crystal & symmetry & functional & estimated E_g [eV] \\
\hline
Rb2C2F4 & Pbam & ML-r2SCAN+rVV10 & 4.99 \\
KH2PSe4 & Cc & ML-r2SCAN meta-GGA & 2.10 \\